Learned estimates of DFT results for real and hypothetical materials

| Crystal | Space group | Case | Functional | Result |
|---|---|---|---|---|
| TaW4Mo | Cm, #8 | (221) face | an ML model of the study of adsorption in HSE06+D4 (starting from r2SCAN's structures) | N adsorption energy (HSE06+D4) -2.41 eV |
| Ru11Au5 | Pm-3m, #221 | (110) face | ML-DFT (r2SCAN) | carbon adsorption energy calculated with the r²SCAN functional 1.65 eV |
| Nb4RhIr3 | Pmmm | (100) surface | ML-DFT (r2SCAN) | hydrogen adsorption energy calculated with the r²SCAN functional -0.92 eV |
| Cu2MgO4 | I4_1/amd, #141 | (001) face | ML-RPBE | RPBE-calculated oxygen adsorption energy ΔE_O* 3.12 eV |
| Ni2GaGe2 | Pmmn, #59 | (001) face | an ML model of the study of adsorption in HSE06 (starting from r2SCAN's structures) | energy of adsorption of CO from the Heyd–Scuseria–Ernzerhof (HSE06) functional -0.75 eV |
| Pd17Si15 | Pm-3m, #221 | (110) face | ML-DFT (r2SCAN) | carbon adsorption energy calculated with the r²SCAN functional 3.02 eV |
| CaInSeS2 | Pm, #6 | (010) face | ML-DFT (r2SCAN) | chlorine adsorption energy calculated with the r²SCAN functional -0.74 eV |
| orthorhombic YAlO3 | - | (210) face | an ML model of the study of adsorption in HSE06 (starting from r2SCAN's structures) | energy of adsorption of OH from the Heyd–Scuseria–Ernzerhof (HSE06) functional 1.01 eV |
| Pd2NbZn | Fm-3m | (110) surface | ML-RPBE | RPBE-calculated nitrogen adsorption energy ΔE_N* -1.61 eV |
| CoAl | Pm-3m, #221 | (110) face | ML-RPBE | *CO adsorption energy ΔE from RPBE -1.85 eV |
| HfScCu2Pt2 | Immm, #71 | (110) face | ML-DFT (r2SCAN) | COOH adsorption energy (r2SCAN) -2.00 eV |
| SiSb | P2/m, #10 | (10-1) face | an ML model of the study of adsorption in HSE06 (starting from r2SCAN's structures) | E_ad of H using HSE06 0.54 eV |
| MoSi2 | I4/mmm | (110) surface | ML-RPBE | RPBE-calculated hydrogen adsorption energy ΔE_H* -0.11 eV |
| Hf2AlC | P63/mmc | (0001) surface | ML-RPBE | RPBE-calculated hydrogen adsorption energy ΔE_H* -1.36 eV |
| La12Ni5Al | Immm, #71 | (010) face | ML-RPBE | RPBE-calculated oxygen adsorption energy ΔE_O* -2.96 eV |
| Mg3Pt6Hf2Sb | I4/mmm, #139 | (301) face | ML-RPBE | *OH adsorption energy ΔE from RPBE -1.05 eV |
| Cd3MnTe4 | I-42m | (001) surface | ML-DFT (r2SCAN) | N2 adsorption energy (r2SCAN) 2.11 eV |
| NaFe2GeN | Cmcm, #63 | (010) face | an ML model of the study of adsorption in HSE06+D4 (starting from r2SCAN's structures) | HSE06-D4 adsorption energy of OH -0.69 eV |
| ZrCoNi2P | I4/mmm, #139 | (112) face | ML-DFT (r2SCAN) | NH3 adsorption energy (r2SCAN) -1.27 eV |
| Sb2Si | I4_1/amd, #141 | (112) face | ML-RPBE | RPBE-calculated oxygen adsorption energy ΔE_O* -0.13 eV |
| Ta3Ti2Nb12Ni3 | P2_1/m, #11 | (21-2) face | ML-DFT (r2SCAN) | hydrogen adsorption energy calculated with the r²SCAN functional -1.18 eV |
| Mg2MnVO4 | Pmma, #51 | (001) face | ML-RPBE | RPBE-calculated oxygen adsorption energy ΔE_O* -0.30 eV |
| TcMg6Cu | I4/mmm | (114) surface | ML-RPBE | *CO adsorption energy ΔE from RPBE -1.67 eV |
| BeGeAs2 | I-42d, #122 | (110) face | ML-RPBE | *CO adsorption energy ΔE from RPBE -0.56 eV |
| Be3Tl6Sn2GeSb12 | I4/mmm | (107) surface | ML-RPBE | RPBE-calculated nitrogen adsorption energy ΔE_N* 0.59 eV |
| Nb2MoTe4 | P-3, #147 | (0001) face | ML-RPBE | RPBE-calculated nitrogen adsorption energy ΔE_N* 0.13 eV |
| Pt12Ge5 | P4/n, #85 | (001) face | ML-BEEF-vdW, on RPBE's structures | energy of adsorption E_ad of hydrogen at the BEEF-vdW level -0.29 eV |
| Zr4Ir7Ge6 | Im-3m, #229 | (321) face | an ML model of the study of adsorption in HSE06+D4 (starting from r2SCAN's structures) | O adsorption energy (HSE06+D4) -1.56 eV |
| Pd14ZnAl | P4/mmm, #123 | (001) face | ML-RPBE | *NH2 adsorption energy ΔE from RPBE 0.29 eV |
| Sr4Ni3O9 | P321, #150 | (01-12) face | ML-RPBE | RPBE-calculated oxygen adsorption energy ΔE_O* 1.84 eV |
| Ti3Co2Ru6W3 | Cmme | (001) surface | an ML model of the study of adsorption in HSE06 (starting from r2SCAN's structures) | energy of adsorption of CO from the Heyd–Scuseria–Ernzerhof (HSE06) functional -2.34 eV |
| Th7TaAl7Te3Pt15 | P2_1, #4 | (100) face | an ML model of the study of adsorption in HSE06 (starting from r2SCAN+rVV10's structures) | energy of adsorption of COOH from the Heyd–Scuseria–Ernzerhof (HSE06) functional -1.41 eV |